Estimates for ideal, clean interfaces

[estimated r²SCAN+rVV10] Im-3m Fe(110) on Fd-3m NdPt2(110): ideal work of separation (W_sep) = 3.33 J/m²
[estimated r²SCAN+rVV10] Ce(001) on LaScO3(100) (orthorhombic perovskite structure) (remark: this method failed a lab check: a work of adhesion's change between two substrates): separation work = 1.7 J/m²